Q: What does ML-HSE06 give for amorphous Al33Ta28Si25La14 oxide (remark: a learned potential made the glass)?
A: The estimated gap with tail states is 5.19 eV.

Task: estimate the ML-r2SCAN+rVV10 result for Pb(111) on Al-ended Ti2AlC(0001) (211 MAX structure) (remark: this method failed a lab check).
Answer: work of separation 1.23 J/m2

Q: What does ML-r2SCAN give for the tetragonal Mo2ReAl(114) surface (P4/mmm)?
A: The E_vac − E_F is 4.41 eV.

Q: What does ML-r2SCAN give for MnRu6Mg (P4/mmm)?
A: The estimated bandgap is 0.00 eV.

Q: What does ML-r2SCAN+rVV10 give for cubic BeS(110) deposited on grossite CaAl4O7(11-1) (remark: this method failed a lab check)?
A: The work of separation is 1.30 J/m2.

Q: What does ML-r2SCAN+rVV10, averaged at 300 K give for monoclinic BSc2AlO6 (C2/c)?
A: The direction-averaged hole mass is 2.34 m_e.

Task: estimate the ML model of a dielectric-dependent hybrid + spin-orbit coupling result for the BaZr0.25Ti0.75O3/BaSn0.5Ge0.5O3 heterojunction, strained to BaSnO3 (001) (remark: this method failed a lab check).
Answer: VBO (BaZr0.25Ti0.75O3 relative to BaSn0.5Ge0.5O3) 0.06 eV

Task: estimate the ML-r2SCAN result for a neutral Ni vacancy defect in orthorhombic SNi2Pt (Cmcm) (Ni-rich conditions).
Answer: defect formation energy 0.38 eV

Q: What does ML-r2SCAN give for a crystalline Cu electrode on a-ZrO2, with 4.5 interfacial O atoms per nm² (remark: a learned potential made the glass; this method failed a lab check)?
A: The WF_eff is 5.38 eV.

Task: estimate the ML-r2SCAN result for NaCaGeNbO6 (F-43m).
Answer: ion-clamped dielectric constant (r²SCAN) 4.41

Q: What does ML-r2SCAN+rVV10 with HSE06 band edges give for the tetragonal Bi2O2Te(103)/cubic InSb(110) heterointerface?
A: The VBO (Bi2O2Te relative to InSb) is -0.34 eV.

Task: estimate the ML-r2SCAN result for rhombohedral NdAl(BO3)2 (R-3).
Answer: formation energy from the elements -3.14 eV/atom

Task: estimate the ML-r2SCAN result for cubic ThAu2Zn (Fm-3m).
Answer: ħω_p 5.75 eV

Task: estimate the ML-r2SCAN+rVV10 with HSE06 band edges result for Cmc21 SrBi2Ta2O9(110) on P63/mmc WS2(0001).
Answer: VBO (SrBi2Ta2O9 relative to WS2) -1.76 eV

Q: What does ML-PBEsol give for orthorhombic Ho3GaSe2 (Cmce)?
A: The shear modulus of elasticity is 44.6 GPa.

Q: What does ML-r2SCAN+U give for monoclinic Na6Sr3Li2Mn4Mo6O26 (Pc)?
A: The estimated bandgap is 1.07 eV.